Please note that all values here are machine-learned estimates of the indicated method's results, not actual calculations or measurements. Some random noise has been added.

The value we adopt for the surrogate HSE06 pairing energy (neutral pair from neutral constituents, positive = bound) of substitutional boron on the strontium site paired with a vanadium interstitial defect in tetragonal strontium titanate is 2.5 eV.
In this work, the E$_{bind}$ for neutral pair from neutral constituents (positive means attraction) for a P dopant on an O site next to a Te dopant on an O site (PO–TeO) in rutile TiO$_{2}$ (#136) at the surrogate HSE06 level is about -0.1 eV.
The surrogate HSE06 number for the E_bind (neutral pair from neutral constituents, positive = bound) of a Si–Mo defect pair (Si_P–Mo_i) in 3C-gallium phosphide is 1.9 eV.
If surrogate HSE06 is used for the tin-titanium pair (Sn_Si–Ti_i) in disilicon dinitride oxide (Si2N2O) (Cmc21), the resulting Eb (positive = bound) for neutral defects is 1.3 eV.
At the surrogate HSE06 level, the binding energy (positive if they attract) (between neutral defects) for the S-Mo pair (S_i–Mo_In) in CuAu-I ordered In0.5Ga0.5As (P-4m2, alloy in an ordered configuration) is about 0.81 eV.
Based on surrogate HSE06, the pair binding energy (neutral defects, positive if bound) for the lithium-tantalum pair (Li_i–Ta_i) in cuprite cuprous oxide is estimated at 1.42 eV.
This section concerns a vacancy of O next to Ba on Y's site in cubic Y2O3 (Ia-3), whose complex binding energy (energy released on pairing) for neutral defects in surrogate HSE06 is 5.1 eV.
The table lists the surrogate HSE06 complex binding energy (neutral defects, > 0 is attractive) for the Ti-Na pair (Ti_i–Na_Si) in beta-silicon nitride as about 9.8 eV.
This section concerns the Bi<sub>S</sub>–N<sub>S</sub> pair in cubic zinc sulfide, whose E<sub>b</sub> (neutral pair from neutral constituents, isolated defects minus complex) in surrogate HSE06 is 1.2 eV.
For the binding energy (positive if they attract) (between neutral defects) for the As-Sc pair (As_Al–Sc_Al) in θ-aluminum oxide, the surrogate HSE06 value is 0.86 eV.
We report the surrogate HSE06 association energy (neutral pair from neutral constituents, energy cost of separating the pair) for the N_O-Wᵢ complex in theta-Al₂O₃ as 4.9 eV.
If surrogate HSE06 is used for an interstitial H atom adjacent to a P substitutional on N in h-boron nitride, the resulting binding energy E_b for neutral defects (positive if bound) is 1.54 eV.
Question: For a vacancy–arsenic defect pair (V_O–As_Sn) in rutile stannic oxide (#136), what is the binding energy for neutral defects (positive = bound) in surrogate HSE06? Answer: 0.8 eV.
The short answer is that the surrogate HSE06 association energy (positive = bound) for neutral pair from neutral constituents for a Te-on-O substitution adjacent to a Ti-on-La substitution in A-La₂O₃ is 1.0 eV.
Result for arsenic substituting for cadmium complexed with sulfur substituting for tellurium in zinc-blende CdTe (F-43m), surrogate HSE06 level, E_bind (neutral pair from neutral constituents, energy cost of separating the pair): about 0.1 eV.
In the case of a C vacancy adjacent to Si-site Ag in 4H-SiC (P63mc, no. 186), the complex binding energy (neutral defects, isolated defects minus complex) from surrogate HSE06 is about 5.27 eV.
